A fitted model's guesses for known or invented materials (not calculations)

* K3CeBi3S8 in R-3m: ML-r2SCAN+rVV10 and r2SCAN hole polaron mass 2.82 m_e
* orthorhombic Ag3NbTe2S2 in No. 35: ML-r2SCAN+rVV10 and r2SCAN hole polaron mass 0.47 m_e
* orthorhombic SrPb2O3 in No. 62: ML-DFT-r2SCAN hole polaron mass 3.06 m_e
* tetragonal BaAg2Ta2O7 in No. 139: ML-DFT-r2SCAN hole polaron mass 6.1 m_e
* monoclinic Sr3Zn6As2P4 in No. 5: ML-r2SCAN+rVV10 and r2SCAN hole polaron mass 0.43 m_e
* orthorhombic AgZn2InS4 in No. 19: ML-r2SCAN+rVV10 and r2SCAN hole polaron mass 1.06 m_e
* triclinic Cu4HfTe4 in No. 1: ML-r2SCAN+rVV10 and r2SCAN hole polaron mass 0.57 m_e
* tetragonal Ba2AgGdO4 in No. 123: ML-DFT-r2SCAN hole polaron mass 3.20 m_e